Surrogate-model predictions

| Compound | Case | Method | Remark | Result |
|---|---|---|---|---|
| monoclinic HfO2 | complex of a Nb_Hf substitution and interstitial Co | estimated HSE06 | shallow levels aren't counted | transition level above valence band (0/-1) 4.54 eV |
| β-Ga2O3 | Cl on O's site next to Sr on Ga's site | ML-HSE06 | shallow levels aren't counted | position of the +1/0 level above the VBM 0.6 eV |